# Learned estimates of DFT results for known or invented materials (not simulated directly)

Q: What does ML-r²SCAN+rVV10 give for amorphous SiO2–MgO–B2O3 (73.8 mol% SiO2, 19.3 mol% MgO, 7 mol% B2O3) (remark: a learned potential made the glass)?
A: The formation energy is -2.90 eV/atom.

Q: What does ML-r²SCAN+rVV10 give for amorphous W5B61H34 (at.%, 2.087 g/cc) (remark: a learned potential made the glass)?
A: The formation energy is 0.12 eV/atom.

Q: What does ML-r²SCAN give for amorphous La35P65 (at.%) (remark: a learned potential made the glass)?
A: The formation energy is -1.12 eV/atom.

Q: What does ML-r²SCAN+rVV10 give for amorphous As28Sb38Te15S19 (at.%) (remark: a learned potential made the glass)?
A: The formation energy is 0.01 eV/atom.

Task: estimate the ML-r²SCAN+rVV10 result for amorphous In2O3–ZnO–Sc2O3 (48.4 mol% In2O3, 36.1 mol% ZnO, 15.6 mol% Sc2O3) (remark: a learned potential made the glass).
Answer: formation energy -2.12 eV/atom

Task: estimate the ML-r²SCAN+rVV10 result for amorphous Nb71La22Bi7 oxide (remark: a learned potential made the glass).
Answer: formation energy -3.00 eV/atom

Q: What does ML-r²SCAN+rVV10 give for amorphous Al2O3–B2O3 (62 mol% Al2O3, 38 mol% B2O3) (remark: a learned potential made the glass)?
A: The formation energy is -2.94 eV/atom.

Q: What does ML-r²SCAN+rVV10 give for amorphous In41Ti27La22Hf10 oxide (remark: a learned potential made the glass)?
A: The formation energy is -2.95 eV/atom.

Task: estimate the ML-r²SCAN+rVV10 result for amorphous In14Ga73Te13 (remark: a learned potential made the glass).
Answer: formation energy 0.06 eV/atom

Q: What does ML-r²SCAN+rVV10 give for amorphous B2O3–WO3–P2O5 (36.2 mol% B2O3, 55.1 mol% WO3, 8.7 mol% P2O5) (remark: a learned potential made the glass)?
A: The formation energy is -2.31 eV/atom.

Q: What does ML-r²SCAN give for Fe75Bi14Co5Si6 glass (at.%) (remark: a learned potential made the glass)?
A: The formation energy is 0.17 eV/atom.

Q: What does ML-r²SCAN+rVV10 give for amorphous Si0.86Mg0.08Zr0.06O0.35N1.05 (remark: a learned potential made the glass)?
A: The formation energy is -1.54 eV/atom.

Q: What does ML-r²SCAN+rVV10 give for amorphous Si0.67Ca0.25Al0.08O1.18N0.35 (remark: a learned potential made the glass)?
A: The formation energy is -2.64 eV/atom.

Task: estimate the ML-r²SCAN+rVV10 result for amorphous Ge2Te61Se37 (at.%) (remark: a learned potential made the glass).
Answer: formation energy 0.10 eV/atom

Q: What does ML-r²SCAN give for amorphous W48Cu33N19 (at.%) (remark: a learned potential made the glass)?
A: The formation energy is 0.23 eV/atom.

Task: estimate the ML-r²SCAN+rVV10 result for amorphous Te71Se22Ge7 (remark: a learned potential made the glass).
Answer: formation energy 0.07 eV/atom